Values estimated by a neural network for known or invented materials

Ba8ZnNi7F32 (barium zinc nickel fluoride) (P1, #1) was studied in ML-r2SCAN+U, where its ΔHf equals -3.3 eV per atom.